Estimated by a model fitted to DFT

Within ML-predicted r2SCAN, Mg_i, q = +2 in SiC in P63mc (4H) is found to have a rate-limiting migration barrier of 2.46 eV.
Within ML-r2SCAN, N(O) diffusing via V(O) with charge +1 in polar orthorhombic HfO2 is found to have a migration barrier of 1.27 eV.
The Hf_Ga-Hf_Ga pair in wurtzite GaN in P63mc was studied in ML-HSE06, where its binding energy at E_F = mid-gap equals -0.37 eV.
The Cr interstitial in the +1 charge state in α-Al2O3 was studied in ML-estimated r2SCAN, where its diffusion barrier equals 3.01 eV.
One C atom in an interstitial position with the Pd-on-Si substitution as its nearest neighbour in silicon was studied in ML-predicted HSE06, where its binding energy (positive if they attract) (Pd_Si(-1) + C_i(0) → Pd_Si–C_i(-1)) equals 1.71 eV.